tetragonal Ca<sub>9</sub>Al<sub>4</sub>V<sub>7</sub>Ga<sub>4</sub>Fe<sub>17</sub>Hg<sub>3</sub> (I4mm) was studied in ML-DFT-r2SCAN, where its formation energy equals -0.11 eV/atom.